Mg2Ag3PC4SO11 (R3c)
functional: ML-r²SCAN
hole mass (in the ab plane): 5.5 m_e

NaCdScCl6 (P-31c)
functional: ML-r²SCAN+rVV10
hole mass (in the ab plane): 7.2 m_e

CsNaThF6 (P-3)
functional: ML-r²SCAN
hole mass (in the ab plane): 17.6 m_e

Ca3N2 (calcium nitride) (P-3m1)
functional: ML-r²SCAN+rVV10
hole mass (in the ab plane): 2.30 m_e

Ba3CaIrO6 (R-3c)
functional: ML-r²SCAN
hole mass (in the ab plane): 4.2 m_e

SnMo3Se4S4 (P3m1)
functional: ML-r²SCAN+rVV10
hole mass (in the ab plane): 1.00 m_e

Ba3As2 (barium arsenide) (R-3c)
functional: ML-r²SCAN+rVV10
hole mass (in the ab plane): 2.77 m_e

Y2OTeF2 (P63/m)
functional: ML-r²SCAN
hole mass (in the ab plane): 2.42 m_e

SrCo2(PO4)2 (R-3)
functional: ML-r²SCAN+U
hole mass (in the ab plane): 6.9 m_e

LaYTeS6 (P-31c)
functional: ML-r²SCAN
hole mass (in the ab plane): 1.92 m_e

Ra3Y2MoO9 (P-3m1)
functional: ML-r²SCAN
hole mass (in the ab plane): 1.82 m_e

KAgFeI4 (I-4)
functional: ML-r²SCAN+U+rVV10
hole mass (in the ab plane): 3.7 m_e

NaMn8Tl7Cu8S16 (I-4m2)
functional: ML-r²SCAN
hole mass (in the ab plane): 2.53 m_e

TlSb(SO4)2 (P-3)
functional: ML-r²SCAN
hole mass (in the ab plane): 6.9 m_e

SrTeO4 (strontium tellurate) (P6422)
functional: ML-r²SCAN
hole mass (in the ab plane): 5.8 m_e

Cr3TeF7 (P3m1)
functional: ML-r²SCAN+U+rVV10
hole mass (in the ab plane): 5.5 m_e

KTlMgF4 (I4mm)
functional: ML-r²SCAN
hole mass (in the ab plane): 1.09 m_e

Cs3BiF6 (I4/m)
functional: ML-r²SCAN
hole mass (in the ab plane): 5.0 m_e

CsRb2Cl3 (P-3m1)
functional: ML-r²SCAN+rVV10
hole mass (in the ab plane): 4.8 m_e

ordered CsSrSb0.5As0.5 (P4mm)
functional: ML-r²SCAN+rVV10
hole mass (in the ab plane): 1.77 m_e

Y2TiWO8 (I-4)
functional: ML-r²SCAN
hole mass (in the ab plane): 2.55 m_e

Cs12Ca7SnBi9P (P-62m)
functional: ML-r²SCAN+rVV10
hole mass (in the ab plane): 2.59 m_e

Mn2RhS4 (P4122)
functional: ML-r²SCAN
hole mass (in the ab plane): 4.2 m_e

SrZn3S4 (I-42m)
functional: ML-r²SCAN+rVV10
hole mass (in the ab plane): 0.98 m_e

CaBe(OH)4 (I41/acd)
functional: ML-r²SCAN
hole mass (in the ab plane): 4.9 m_e

Ca3B27SeN2 (R-3m)
functional: ML-r²SCAN
hole mass (in the ab plane): 0.92 m_e

TlBiCoCl6 (P312)
functional: ML-r²SCAN+U+rVV10
hole mass (in the ab plane): 1.87 m_e

Ba5Sc3S12F (P63)
functional: ML-r²SCAN+U
hole mass (in the ab plane): 4.0 m_e

ordered Sr0.5Ca0.5BeH4 (P-3)
functional: ML-r²SCAN
hole mass (in the ab plane): 1.65 m_e

YFeH6 (R-3m)
functional: ML-r²SCAN
hole mass (in the ab plane): 6.1 m_e

ZnNiMoO4 (P4122)
functional: ML-r²SCAN+U
hole mass (in the ab plane): 5.0 m_e

RaCa2P2 (P-3m1)
functional: ML-r²SCAN+rVV10
hole mass (in the ab plane): 3.2 m_e